| Compound | Symmetry | Case | Method | Remark | Result |
|---|---|---|---|---|---|
| O1 Se3 Tc2 Te2 | P-1 | - | ML-r²SCAN | - | formation energy per atom -0.58 eV/atom |
| Ti4CdN2 | I4/mcm | (112) surface | ML-r²SCAN | - | work function 3.43 eV |
| Ca1 Mg1 Se2 | P3m1 | - | ML-r²SCAN | - | electron effective mass m* 0.35 m0 |
| Zr0.6Lu0.4O1.8 in contact with MoTe2 monolayer | - | - | ML-r2SCAN with hybrid band edges | a learned potential made the glass; this method failed a lab check | CBO (Zr0.6Lu0.4O1.8 minus MoTe2) 2.00 eV |
| ScP3S9 | C2/m | - | ML-r2SCAN+U | - | estimated energy band gap 2.01 eV |
| Au4 Mo1 Pd3 | I4/mmm | - | ML-r²SCAN | - | elastic shear modulus 47.7 GPa |
| Fm-3m MgSe(100) on C2/c Y2SiO5(20-1) | - | - | ML-r2SCAN+rVV10 with HSE06 band edges | - | valence band offset ΔEv (positive if lower in Y2SiO5) 2.63 eV |
| AlInN2(110) [wurtzite (10-10)]/CaWO4(112) interface | - | - | ML-r2SCAN+rVV10 | this method failed a lab check | ideal work of separation 1.32 J m⁻² |
| non-crystalline SiAlPbON (27.1 at.% Si, 12.4 at.% Al, 6.4 at.% Pb, 3.8 at.% O and 50.3 at.% N) | - | - | ML-r2SCAN with HSE06's shift | a learned potential made the glass; this method failed a lab check | estimated Tauc band gap 3.64 eV |
| CsCN (cesium cyanide) | Pmmn | - | ML-HSE06 | - | high-frequency dielectric constant 2.19 |
| TlIn2BS6 | P-1 | - | ML-r²SCAN | - | bulk modulus B 32.8 GPa |
| amorphous Si59Mg41 oxynitride with 11% N | - | - | ML-r2SCAN+rVV10 | a learned potential made the glass | ΔEf -2.75 eV/atom |
| YB12(111)/RbBr(100) interface | - | - | ML-r2SCAN+rVV10 | this method failed a lab check | ideal work of separation 0.37 J m⁻² |
| I3 O1 | P-1 | - | ML-r2SCAN+rVV10 | - | formation energy per atom -0.01 eV/atom |
| non-crystalline Te-Bi (11 at.% Bi, balance Te) | - | - | ML-r²SCAN | a learned potential made the glass | DC dielectric constant 40.8 |
| Sr2GaIn | P63/mmc | - | ML-r²SCAN | - | ħω_p 2.13 eV |
| Ag(111) on BN(0001) (layered boron nitride structure) | - | - | ML-r2SCAN+rVV10 with HSE06 band edges | - | electron Schottky barrier 2.97 eV |
| CuFe2O4 (copper(II) ferrite) | P-1 | Cu and Fe on each other's sites, charge: 0 | ML-r2SCAN+U | - | formation energy of a close antisite pair 0.45 eV |
| Ba3 Hf2 N28 Si16 Y2 | P3m1 | - | ML-r²SCAN | - | elastic shear modulus 123 GPa |
| non-crystalline S-Ge-Sb-Ga (21 at.% Ge, 17 at.% Sb and 9 at.% Ga, balance S) | - | - | ML-r2SCAN+D3 | a learned potential made the glass | estimated electronic gap not counting tail states 1.67 eV |
| HfSiO4–V interface, with 2 O/nm² at the interface | - | - | ML-r²SCAN | a learned potential made the glass; this method failed a lab check | eWF 4.09 eV |
| MgBr2(0001)/FeAs2(010) interface | - | - | ML-r2SCAN+rVV10 | this method failed a lab check | ideal work of separation 0.20 J m⁻² |
| Au2 In1 Sr8 | C2/m | - | ML-r²SCAN | - | bulk modulus B 20.5 GPa |
| In0.375Ga0.625As0.0625Sb0.9375/Al0.25Ga0.75As0.0625Sb0.9375 on InAs(001) | - | - | ML-HSE06 with spin–orbit coupling | this method failed a lab check | valence band offset ΔEv (positive if lower in Al0.25Ga0.75As0.0625Sb0.9375) 0.24 eV |